Estimates, from a fitted model

For each compound: ML-estimated hardness H [GPa]; ML-estimated formation enthalpy [eV/atom]
BaCrCuAs3 | 3.95, -0.60
Ni3Hg4 | 2.73, 0.00
Eu0.846Sr0.094Os4Sb12.08 | 4.50, -0.24
Mg(GaC)2 | 7.9, 0.02
TmTbO₃ | 7.6, -3.9
Co₁.₆Cr₀.₄FeGe | 6.1, -0.21
LaPr2NbO7 | 6.9, -3.6
P0.51As0.49F5 | 1.40, -2.5
Ge9CuNi10 | 6.1, -0.29
CdTe0.97S0.03 | 0.65, -0.51
ZrC0.9O0.1 | 26.8, -1.3
Hf4ZrC5 | 26.8, -1.1
TeN6 | 1.34, 0.77
Hf3Si | 10.9, -0.60
Re₀.₀₃Cr₀.₉₇C | 21.0, -0.11
Ga₁.₉In₀.₁O₃ | 12.6, -2.2
ScLiSe₂ | 2.30, -1.8
Cu₆As₅ | 3.28, -0.03
CoMnZn | 3.90, -0.13
GdO₂ | 6.9, -3.3
Cd0.98Zn0.02SiP2 | 9.3, -0.29
Bi₄HgPt₂O₉ | 3.31, -1.0
V₂BeC | 13.8, -0.51
Mn₁.₉Pt₁.₁In | 3.28, -0.37